{"compound": "amorphous Y48Al31Si12La9 oxide", "method": "ML-r2SCAN", "remark": "a learned potential made the glass", "estimated electronic gap counting tail states [eV]": 4.29}
{"compound": "Pb3Ti/a-SiO2 interface", "method": "ML-r2SCAN", "remark": "a learned potential made the glass", "work per unit area to separate the interface without relaxation [J m⁻²]": 0.06}
{"compound": "NiPd3AlGe3", "space_group": "Pm", "system": "(12-2) surface", "method": "ML-r2SCAN", "E_vac − E_F [eV]": 4.66}
{"compound": "B8H6Cl2HgN4", "space_group": "P2/c", "method": "ML-r²SCAN+rVV10", "shear modulus G [GPa]": 9.7}
{"compound": "tetragonal MgHgS2", "space_group": "#115", "system": "manganese-on-magnesium substitution, at the defect's most favorable μ limit", "method": "ML-r²SCAN with HSE06 band edges", "remark": "further charges may be stable", "formation energy (E_F = E_g/2) [eV]": -0.16}
{"compound": "BaPbSi2O6", "space_group": "Cmcm", "method": "ML-HSE06", "estimated band gap E_g [eV]": 5.20}
{"compound": "V2ZnCu2Pt2O11", "space_group": "C2", "system": "at 300 K", "method": "ML-r²SCAN+U", "isotopically pure lattice thermal conductivity [W/m·K]": 3.22}
{"compound": "HfB2/H-terminated diamond(001) metal-semiconductor junction", "method": "ML-r2SCAN", "interfacial energy [J m⁻²]": 3.34}
{"compound": "orthorhombic YSnGe(001) surface", "space_group": "#63", "method": "ML-RPBE", "DFT-RPBE OOH adsorption energy [eV]": 2.40}
{"compound": "two-layer SnSb2Te4 slab", "method": "ML-r²SCAN+rVV10", "remark": "this method failed a lab check", "separation work [J m⁻²]": 0.326}
{"compound": "Y2ZnCo2NiO9", "space_group": "P-1", "method": "ML-HSE06", "estimated band gap E_g [eV]": 1.90}
{"compound": "Sc2Mn5", "space_group": "P-1", "method": "ML-r2SCAN", "shear modulus G [GPa]": 51}
{"compound": "orthorhombic Ta2W4IrAu", "space_group": "#51", "method": "ML-r2SCAN", "shear modulus G [GPa]": 124}
{"compound": "rhombohedral ZnTiO3", "space_group": "#148", "system": "neutral oxygen vacancy, O-rich conditions", "method": "ML-r2SCAN", "formation energy [eV]": 5.36}
{"compound": "Cu(110)/1L-WS2 junction", "method": "ML-r²SCAN+rVV10 with HSE06 band edges", "remark": "this method failed a lab check", "electron Schottky barrier [eV]": 0.56}
{"compound": "monoclinic Sc2Pb2O7", "space_group": "#12", "method": "ML-r²SCAN+U", "formation energy per atom [eV per atom]": -2.24}
{"compound": "Al–B–Ti–O glass (20.8 at.% Al, 10.8 at.% B, 6.9 at.% Ti and 61.4 at.% O)", "method": "ML-r²SCAN+rVV10", "remark": "a learned potential made the glass", "energy of formation ΔE_f [eV per atom]": -3.03}
{"compound": "Ti6AgAl3", "space_group": "P21/m", "system": "Al and Ag on each other's sites, charge: 0", "method": "ML-r2SCAN", "formation energy of a close antisite pair [eV]": -0.08}
{"compound": "tetragonal BiF5", "space_group": "#87", "system": "tin-on-bismuth substitution", "method": "ML-r²SCAN+rVV10 with HSE06 band edges", "remark": "further charges may be stable", "(1+/0) level relative to the valence band maximum [eV]": 1.34}
{"compound": "tetragonal Sr4S5(310) surface", "space_group": "#87", "method": "ML-r²SCAN+rVV10", "specific surface energy [J m⁻²]": 0.53}
{"compound": "Ce5Si3", "space_group": "P63/mcm", "system": "(10-10) surface", "method": "ML-r²SCAN+rVV10", "specific surface energy [J m⁻²]": 1.17}
{"compound": "monoclinic Cs4Bi2O5", "space_group": "#11", "system": "pair of Cs_Bi and Bi_Cs antisite defects, charge: 0", "method": "ML-r2SCAN", "formation energy of a close antisite pair [eV]": 1.73}
{"compound": "orthorhombic Y3Sc4Ga4", "space_group": "#71", "method": "ML-r2SCAN", "plasma frequency ω_p [eV]": 1.76}
{"compound": "orthorhombic CdZn4O4Se(100) surface", "space_group": "#44", "method": "ML-r²SCAN+rVV10", "specific surface energy [J m⁻²]": 0.91}